# Surrogate-model predictions for materials that may not exist (not simulated directly)

With ML-PBEsol+U, we obtain for corundum-type chromic oxide an ε_inf of 6.65.